Estimated by a model fitted to DFT

* 4H-SiC, substitutional Al on the Si sublattice paired with a N_i interstitial: ML-estimated HSE06 (remark: shallow levels aren't counted) transition level for +2/+1 relative to the VBM 0.15 eV